Estimated by a model fitted to DFT

ML-predicted r2SCAN+rVV10 run on NaHF2(11-20) (R-3m)/Dy2O3(110) (Ia-3) finished: separation work = 1.48 J m-2